# ML estimates (not simulated directly)

GaCl$_2$ (gallium dichloride) (Pnna) by ML-r2SCAN+rVV10 -> hole effective mass 2.92 m0
La$_3$Si$_2$O$_8$F (C2/c) by ML-HSE06 with spin-orbit coupling where it matters, averaged at 300 K, over all directions -> HSE06 mean hole effective mass m$_h$* 4.4 m0